Estimates for ideal, clean interfaces

Pt3Te4(0001)/Ir4Si5(100) was studied in ML-predicted r2SCAN+rVV10, where its interfacial work of separation equals 1 J/m2. Fe(110) on LaScO3(001) (orthorhombic perovskite structure) was studied in ML-predicted r2SCAN+rVV10 (remark: this method failed a lab check: a work of adhesion's change between two substrates), where its interfacial work of separation equals 1.75 J/m2. Within ML-predicted r2SCAN+rVV10, NiFe2O4(100) [spinel (110)]/CsGeI3(11-20) is found to have an interfacial work of separation of 0.56 J/m2. Within ML-predicted r2SCAN+rVV10, Pd(111)/Cu(110) is found to have an interfacial work of separation of 3.52 J/m2. P6/mmm SrPd5(0001) on Pn-3m SiC2N4(111) was studied in ML-predicted r2SCAN+rVV10 (remark: this method failed a lab check: work of separation), where its interfacial work of separation equals 1.42 J/m2. Within ML-predicted r2SCAN+rVV10, SrTl(111)/InF3(01-12) (remark: this method failed a lab check: work of separation) is found to have an interfacial work of separation of 2.86 J/m2. Within ML-predicted r2SCAN+rVV10, CrGeTe3(0001)/RbSmO2(0001) is found to have an interfacial work of separation of 0.39 J/m2. Within ML-predicted r2SCAN+rVV10, Fm-3m NaBr(110) on P21/m HfS3(001) is found to have an interfacial work of separation of 0.2 J/m2. Within ML-predicted r2SCAN+rVV10, an Au(111)/TaB(111) (CrB structure) stack (remark: this method has passed no lab check, and failed one on pairs that react) is found to have an interfacial work of separation of 2.87 J/m2. Fm-3m CoSi2(110) on Pm-3m TaIr3(110) was studied in ML-predicted r2SCAN+rVV10, where its interfacial work of separation equals 5.13 J/m2. Within ML-predicted r2SCAN+rVV10, Th(100)/KSmS2(0001) (remark: this method failed a lab check: work of separation) is found to have an interfacial work of separation of 0.57 J/m2. Within ML-predicted r2SCAN+rVV10, TiC(100)/YGa2(0001) is found to have an interfacial work of separation of 2.26 J/m2. Within ML-predicted r2SCAN+rVV10, GaSb(110)/CaCl2(100) is found to have an interfacial work of separation of 0.21 J/m2. ThNiSn(110)/InSb(110) was studied in ML-predicted r2SCAN+rVV10, where its interfacial work of separation equals 1.81 J/m2. Within ML-predicted r2SCAN+rVV10, P6/mmm SrAg5(10-10) on C2/m CoGe(100) is found to have an interfacial work of separation of 1.93 J/m2. Within ML-predicted r2SCAN+rVV10, HfS3(001)/InGaSb2(100) [zincblende (110)] is found to have an interfacial work of separation of 0.25 J/m2.